Machine-learning estimates, not calculations

Task: estimate the ML-DFT (r2SCAN) result for the S–vacancy pair moving on the O sublattice in tetragonal zirconium dioxide (neutral charge state).
Answer: migration barrier 2.68 eV

Q: What does ML-predicted hybrid DFT (HSE06) give for Sb on Ge's site next to Sn on Ge's site in α-quartz GeO2 [P3121]?
A: The binding energy Eb for Sb_Ge^+1 + Sn_Ge^0 -> (Sb_Ge-Sn_Ge)^+1 (> 0 is attractive) is 0.02 eV.